Machine-learning estimates, not calculations

1. zinc-blende GaAs, As_Ga-Ni_i complex: ML-HSE06 reaction energy gain for As_Ga(0) + Ni_i(0) → As_Ga–Ni_i(0) 0.51 eV
2. cubic diamond (C), complex of phosphorus substituting for carbon and an extra, interstitial fluorine atom: ML-estimated HSE06 binding energy (positive if they attract) (Fermi level at mid-gap) 0.97 eV
3. α-Al2O3, As on Al's site next to N on O's site: ML-estimated HSE06 binding energy for As_Al(+2) + N_O(-1) → As_Al–N_O(+1) 2.51 eV
4. 2H-WSe2, Se monovacancy next to Al substituting for W: ML-HSE06 binding energy (positive if they attract) (Fermi level at mid-gap) 0.49 eV
5. CaF2 in Fm-3m, substitutional Ti on the Ca site and Mg substituting for Ca side by side: surrogate HSE06 binding energy, neutral complex from neutral partners 0.2 eV
6. α-GaN, one C atom in place of a host Ga atom and Nb substituting for Ga side by side: estimated HSE06 E_B (neutral) 1.01 eV
7. HfZrO4 in Pc, La_Zr substitution paired with a Sc_Hf substitution, an ordered alloy: surrogate HSE06 complex binding energy for total charge 0 0.98 eV
8. c-BN, Sb at a site normally held by B and interstitial Na on neighbouring sites: ML-estimated HSE06 Fermi-level-dependent binding energy at the conduction band's bottom 2.77 eV
9. low quartz (SiO2), H_i interstitial beside the oxygen vacancy: ML-HSE06 association energy for v_O(0) + H_i(0) → v_O–H_i(0) 1.08 eV
10. InGaZnO4 in P2/m, Na on In's site next to interstitial Fe, an ordered alloy: estimated HSE06 binding energy evaluated at the valence band's top 2.24 eV
11. monoclinic ZrO2, first-neighbour pair formed by substitutional Cu on the Zr site and one Ta atom in place of a host Zr atom: ML-estimated HSE06 binding energy of the neutral pair 3.99 eV
12. cubic ZnS, C on S's site next to Te on S's site: ML-predicted HSE06 pair binding energy (C_S(+2) + Te_S(0) → C_S–Te_S(+2)) 0.81 eV
13. 4H-SiC in P63mc, Sc_Si substitution paired with an extra, interstitial iron atom: ML-HSE06 charge-conserving binding energy for Sc_Si(-1) + Fe_i(0) → Sc_Si–Fe_i(-1) 0.47 eV
14. monoclinic HfO2, As_Hf-Y_Hf pair: estimated HSE06 energy gain upon As_Hf(-1) + Y_Hf(-1) → As_Hf–Y_Hf(-2) -0.02 eV
15. litharge-type SnO, Mo on Sn's site next to interstitial Mn: surrogate HSE06 binding energy (positive if they attract) (Mo_Sn(+1) + Mn_i(+1) → Mo_Sn–Mn_i(+2)) 0.36 eV
16. silicon, interstitial F atom as a nearest neighbour of a single Cl interstitial: estimated HSE06 pair binding energy (Cl_i(+1) + F_i(-1) → Cl_i–F_i(0)) 1.34 eV